ML estimates for real and hypothetical materials (not first-principles results)

Task: estimate the ML-r2SCAN+U result for Cr3MoP3O14 (space group C2, no. 5).
Answer: hole effective mass 10.9 m0

Q: What does ML-r2SCAN and HSE06 give for LiMnLuS3 (space group Cm, no. 8)?
A: The static dielectric constant is 10.2.

Task: estimate the ML model of a dielectric-dependent hybrid+SOC result for strontium titanate/BaxPb1−xZrO3 (x = 0.5) on a (001) La0.5Y0.5Al0.25Lu0.75O3 substrate (remark: this method failed a lab check).
Answer: valence band offset (SrTiO3 relative to Ba0.5Pb0.5ZrO3) -0.27 eV

Task: estimate the ML-r2SCAN result for dilute-limit Sc incorporation in manganese metal (Mn) (space group I-43m, no. 217).
Answer: solution enthalpy referenced to the pure solute element -0.26 eV